compound  method  remark  density [g/cm3]
tungsten aluminum oxynitride glass (Al/(W+Al) = 0.25, N/(N+O) = 0.3)  ML-r2SCAN+rVV10  a learned potential made the glass  6.6
glassy Co₀.₅₃W₀.₃₃Zr₀.₁₄  ML-r2SCAN  a learned potential made the glass  12.5
Ge₀.₅₈Ti₀.₄₂O₂ glass  ML-r2SCAN+rVV10  a learned potential made the glass  3.8
aluminum silicon calcium oxynitride glass (Si/(Al+Si+Ca) = 0.12, Ca/(Al+Si+Ca) = 0.07, N/(N+O) = 0.3)  ML-r2SCAN+rVV10  a learned potential made the glass  3.1